Estimated by a model fitted to DFT

| Compound | Method | Remark | W_sep [J/m^2] |
|---|---|---|---|
| rock-salt thorium monophosphide (100)/δ-UO3(100) | ML-predicted r²SCAN+rVV10 | this method failed a lab check: work of separation | 2.15 |
| C49 zirconium disilicide (010)/cubic HoTl(111) | ML-predicted r²SCAN+rVV10 | - | 2.58 |
| tetragonal Mo3B2(100)/cubic indium phosphide (110) | ML-predicted r²SCAN+rVV10 | this method failed a lab check: work of separation | 2.66 |
| trigonal magnesium iodide (0001)/tetragonal BaZrN2(001) | ML-predicted r²SCAN+rVV10 | - | 0.29 |
| Y(0001) on Mo2N(001) (anti-anatase structure) | ML-predicted r²SCAN+rVV10 | this method has passed no lab check, and failed one on pairs that react | 3.21 |
| antifluorite diiridium phosphide (110)/cubic iron monosilicide (110) | ML-predicted r²SCAN+rVV10 | this method failed a lab check: work of separation | 3.53 |
| Pmn21 WTe2(001) on Pnma PdSi(111) | ML-predicted r²SCAN+rVV10 | - | 0.99 |
| orthorhombic SrNbO3(010)/hcp lutetium(10-10) | ML-predicted r²SCAN+rVV10 | - | 2.49 |